Wherever a method is named below, the value is a machine-learned estimate of what it would give, not a calculation or measurement. Some random noise has been added.

Q: What is the ML-estimated HSE06 complex binding energy for neutral defects (positive = bound) for a defect pair of the fluorine interstitial and a vacancy on the germanium sublattice (F_i–V_Ge) in tetragonal GeO2? A: 4.44 eV.
Applied to the gallium–scandium complex (Ga_{Si}–Scᵢ) in 4H-silicon carbide, ML-estimated HSE06 gives the binding energy (positive if they attract) (between neutral defects) as 3.77 eV.
The entry for the (H_{P}–Bᵢ) defect complex in gallium phosphide records the ML-estimated HSE06 complex binding energy for neutral defects (positive if bound) as about 4.4 eV.
Entry for the vacancy-B pair (V_O–B_i) in cubic Sc2O3: ML-estimated HSE06 association energy for neutral defects (energy cost of separating the pair) = 1.4 eV.
For the Ru interstitial neighboring the Au interstitial in m-hafnium dioxide, we find the ML-estimated HSE06 binding energy Eb for neutral defects (positive means attraction) to be 2.77 eV.
The entry for the Mo_i–Pd_i complex in 4H-SiC (P63mc) records the ML-estimated HSE06 pair binding energy (energy released on pairing) for neutral pair from neutral constituents as 2.54 eV.
